compound & functional & remark & result \\
\hline
glassy Se0.8Sb0.1S0.1 & ML-r2SCAN with HSE06's shift & a learned potential made the glass; this method failed a lab check & estimated E_Tauc 1.36 eV \\
amorphous Ta86Ti14 oxide & ML-r2SCAN+rVV10 & a learned potential made the glass & energy of formation -3.06 eV per atom \\